Machine-learning estimates, not calculations

formula & theory & work of separation (WoS) [J/m2] \\
\hline
Pca21 ZrO2(100) on P21/m TiS3(001) & estimated r2SCAN+rVV10 & 0.33 \\